Estimated by a model fitted to DFT

Q: What does surrogate HSE06 give for a Mn substitutional on Ga adjacent to C in an interstitial position in monoclinic Ga₂O₃ (remark: shallow levels aren't counted)?
A: The (0/−) acceptor level above the valence band is 3.86 eV.

Q: What does ML-HSE06 give for a Ta substitutional on Hf adjacent to a W substitutional on Hf in monoclinic HfO₂ in P2₁/c?
A: The binding energy (Ta_Hf⁺ + W_Hf⁺ -> (Ta_Hf–W_Hf)²⁺, isolated defects minus complex) is -0.12 eV.